GaAgI4 (11-3) surface (P21/c, monoclinic)
functional: ML-r2SCAN+rVV10
surface energy σ: 0.16 J/m2